Estimates for ideal, clean interfaces

[ML-estimated r2SCAN+rVV10] CoAl(110) on TaN(110) (rock salt structure) (remark: this method has passed no lab check, and failed one on pairs that react): reversible work per unit area to separate the interface into two free surfaces = 3.65 J m-2
[ML-estimated r2SCAN+rVV10] film of SrPd2(100) on CaTiO3(010) (remark: this method failed a lab check: work of separation): work per unit area to separate the interface into two free surfaces = 1.68 J m-2